Estimates from a network trained on simulations for possibly hypothetical materials

amorphous SiO2/HfO2 interface modified by an oxide layer of 75 at.% Sr and 25 at.% Tl on a cation basis by ML-r²SCAN (remark: a learned potential made the glass; this method failed a lab check; the HfO2 is largely crystalline) => shift in threshold voltage -1.190 V
amorphous SiO2/HfO2 with an oxide layer of 75% Ba and 25% Ta by ML-r²SCAN (remark: a learned potential made the glass; this method failed a lab check; the HfO2 is largely crystalline) => shift in threshold voltage -1.123 V
amorphous C0.9Lu0.1O0.91N0.39 on GaN by ML-r2SCAN with hybrid band edges (remark: a learned potential made the glass; this method failed a lab check) => conduction band offset (C0.9Lu0.1O0.91N0.39 relative to GaN) 2.54 eV
Li2MgSiTe4 [I-4, #82] by ML-HSE06+D3 => estimated E_gap 2.53 eV
V3GeC [Cmcm], (130) surface by ML-RPBE => RPBE ΔE_ads(*H) -0.75 eV
Y2ScInCo2Ni2 [Pm, #6] by ML-GGA-PBEsol => electrical resistivity at 300 K 69 uOhm cm
RhO2/AlN(10-10) stack by ML-r2SCAN with HSE06 band edges (remark: this method failed a lab check) => n-type SBH 3.80 eV
Pm-3n Nb3Te(110) on I-42d CuBS2(110) by ML-r2SCAN+rVV10 with HSE06 band edges (remark: this method failed a lab check) => n-type SBH 1.30 eV